A fitted model's guesses for materials that may not exist:

compound; symmetry; method; result
TlGa7; #215; ML-r2SCAN; vibrational free energy at 100 K 12.5 meV atom⁻¹
Sr2Au4Zn3Ga; #115; ML-r2SCAN; interband imaginary permittivity ε″ at 3 eV 4.48
Ca3Ni12Ge4B3; #180; ML-r2SCAN; interband ε2 averaged over 800–2500 nm 41.2
NaCaAs; #216; ML-r²SCAN+rVV10 shifted to the HSE06 gap; estimated absorption onset energy minus bandgap 0.075 eV